Estimates for ideal, clean interfaces

ML-r2SCAN+rVV10 predicts that Ir(001) deposited on V-terminated V3Si(001) (A15 structure) (remark: this method has passed no lab check, and failed one on pairs that react) has an interfacial cleavage energy of 5.9 J/m^2.

ML-r2SCAN+rVV10 predicts that P63/mmc C(0001) on Pm-3n Nb3Ge(111) has a work of separation (WoS) of 0.94 J/m^2.

ML-r2SCAN+rVV10 gives Zr(0001) on NiSi2(111) a work of separation (WoS) of 3.66 J/m^2.

ML-r2SCAN+rVV10 gives YPt2(111) on CeO2(110) (remark: this method failed a lab check: work of separation) a work of separation (WoS) of 2.49 J/m^2.

ML-r2SCAN+rVV10 predicts that TiB(001) on V2C(010) has a work of separation (WoS) of 4.66 J/m^2.

ML-r2SCAN+rVV10 gives Sr(001) on HfSi2(111) (C49 structure) (remark: this method has passed no lab check, and failed one on pairs that react) an interfacial cleavage energy of 1.8 J/m^2.

ML-r2SCAN+rVV10 predicts that Rh2P(110) on Sr2B2O5(001) (remark: this method failed a lab check: work of separation) has a work of separation (WoS) of 1.06 J/m^2.

ML-r2SCAN+rVV10 predicts that HfSi2(010) on ZnAl2O4(100) (remark: this method failed a lab check: work of separation) has a work of separation (WoS) of 2.98 J/m^2.